Surrogate-model predictions for possibly hypothetical materials

[ML-r²SCAN] largely disordered Ta3Nb on amorphous HfO2 (remark: a learned potential made the glass; this method failed a lab check): effective work function = 3.74 eV